Values estimated by a neural network for possibly hypothetical materials.

Compound; Symmetry; System; Method; Conduction band minimum below the vacuum level [eV]
rhombohedral Pa1 Rb3 Se8 Y3(0001); R-3m, rhombohedral; from the bulk band edges; ML-r2SCAN; 0.91
orthorhombic Ca2 Te4 Zr1(010); Pbam, orthorhombic; from the bulk band edges; ML-r2SCAN+rVV10; 4.65